Estimated by a model fitted to DFT

At the ML-predicted r2SCAN+rVV10 level, NbP(001) [I4₁md] on Te(101̄0) [P3₁21] (remark: this method failed a lab check: work of separation) shows a work per unit area to separate the interface into two free surfaces of 3.07 J m⁻².
According to ML-predicted r2SCAN+rVV10, ErMg(110) [Pm3̄m] on Si(100) [Fd3̄m] (remark: this method failed a lab check: work of separation) has a work per unit area to separate the interface into two free surfaces of 2.68 J m⁻².
According to ML-predicted r2SCAN+rVV10, NbIr(101) [P4/mmm] on TiAl₃(112) [I4/mmm] has a work per unit area to separate the interface into two free surfaces of 4.36 J m⁻².
According to ML-predicted r2SCAN+rVV10, MoN(101̄0) [P6₃mc] on SrZrO₃(001) [Pnma] (remark: this method failed a lab check: work of separation) has a work per unit area to separate the interface into two free surfaces of 2.13 J m⁻².